Surrogate-model predictions

At the surrogate r²SCAN+rVV10 level, copper tantalum selenide (110) with a V3B2 (201) overlayer (remark: this method failed a lab check: work of separation) shows a work of separation of 2.06 J/m².

At the surrogate r²SCAN+rVV10 level, NaErS2 (10-14) with a VRh3 (111) overlayer (remark: this method failed a lab check: work of separation) shows a work of separation of 1.57 J/m².

At the surrogate r²SCAN+rVV10 level, titanium diselenide (0001) with a sodium (100) overlayer shows a work of separation of 1.13 J/m².

At the surrogate r²SCAN+rVV10 level, zirconium digermanide (010) with a Ni3Sn4 (100) overlayer shows a work of separation of 2.9 J/m².

At the surrogate r²SCAN+rVV10 level, zirconium monotelluride (10-11) with a scandium diboride (11-20) overlayer shows a work of separation of 3 J/m².

At the surrogate r²SCAN+rVV10 level, Pm-3m YMg(110) on P63/mmc Pm(0001) shows a work of separation of 1.86 J/m².

According to surrogate r²SCAN+rVV10, C2/m TaAs2(10-1) on I4/mmm In(001) has a work of separation of 1.03 J/m².

At the surrogate r²SCAN+rVV10 level, niobium diantimonide (20-1) with a scandium dodecaboride (110) overlayer shows a work of separation of 2 J/m².

At the surrogate r²SCAN+rVV10 level, barium triselenide (100) with a zinc pyrovanadate (110) overlayer shows a work of separation of 0.63 J/m².

At the surrogate r²SCAN+rVV10 level, yttrium iodide (0001) with a Ba3SnO (100) overlayer (remark: this method failed a lab check: work of separation) shows a work of separation of 0.61 J/m².

According to surrogate r²SCAN+rVV10, tantalum hemicarbide (10-10) with an AlTi4N3 (0001) overlayer has a work of separation of 7.46 J/m².

According to surrogate r²SCAN+rVV10, Fm-3m Xe(111) on P312 SrGeTeO6(11-22) has a work of separation of 0.17 J/m².

According to surrogate r²SCAN+rVV10, Cmcm Pd3S(111) on P63/mmc Hf(0001) has a work of separation of 4.44 J/m².

According to surrogate r²SCAN+rVV10, R-3m KLaO2(10-14) on Fm-3m KF(100) has a work of separation of 0.8 J/m².

At the surrogate r²SCAN+rVV10 level, GST124 (0001) with a LaPt2 (111) overlayer (remark: this method failed a lab check: work of separation) shows a work of separation of 1.46 J/m².

According to surrogate r²SCAN+rVV10, P4/mbm YB4(110) on Amm2 BaTiO3(100) (remark: this method failed a lab check: work of separation) has a work of separation of 2.68 J/m².